Ni and W on each other's sites in WNiAs2 (P63/mmc) (charge: 0) was studied in ML-r2SCAN, where its total energy change on exchanging the positions of two nearby atoms equals 2.98 eV.
Within ML-r2SCAN+rVV10, cubic NaYTe2 (Fm-3m) is found to have a predicted electronic band gap of 1.33 eV.
amorphous Ge68Sb9Ga23 was studied in ML-r2SCAN+rVV10 (remark: a learned potential made the glass), where its formation energy equals 0.15 eV/atom.
Within ML-r2SCAN, cubic Au3La5O12 (I-43m) is found to have a rigidity modulus of 47.2 GPa.
Within ML-r2SCAN+rVV10, MgCdTeS (C2/m) is found to have a me* of 0.216 m_e.
Within ML-r2SCAN+rVV10, triclinic Na2HoErTe2S2 (P-1) is found to have a rigidity modulus of 28.0 GPa.
cubic Sr2PuZrO6 (Fm-3m) was studied in ML-r2SCAN, where its predicted electronic band gap equals 1.17 eV.
Within ML-r2SCAN, hexagonal ZnSc4O7(0001) (P6_122) is found to have an ionisation energy of 6.31 eV.